## triclinic ZnSn2SiO5 [No. 2]
ML-r2SCAN results
effective hole mass: 1.43 m_0

## triclinic MgH4P2O8 [No. 2]
ML-r2SCAN results
effective hole mass: 10.1 m_0

## triclinic Cs5MgAgIBr4 [No. 1]
ML-r²SCAN+rVV10 results
effective hole mass: 2.95 m_0

## monoclinic Ag2Zr(BO3)2 [No. 12]
ML-r2SCAN results
effective hole mass: 2.27 m_0

## monoclinic yttrium tantalate [No. 15]
ML-r2SCAN results
effective hole mass: 2.17 m_0

## trigonal NaSrSbTe3 [No. 156]
ML-r²SCAN+rVV10 results
effective hole mass: 0.96 m_0

## Mg6O5F7 [P1]
ML-r²SCAN+U results
effective hole mass: 15.1 m_0

## triclinic Tl3CaRuO5 [No. 2]
ML-r2SCAN results
effective hole mass: 3.3 m_0

## tetragonal NaLaHfTeO6 [No. 129]
ML-r2SCAN results
effective hole mass: 1.57 m_0

## rhombohedral Lu2GeI2 [No. 166]
ML-r²SCAN+rVV10 results
effective hole mass: 0.73 m_0

## hexagonal mercury(II) metavanadate [No. 193]
ML-r2SCAN results
effective hole mass: 1.44 m_0

## triclinic Sr2ZnAs2 [No. 2]
ML-r2SCAN results
effective hole mass: 0.58 m_0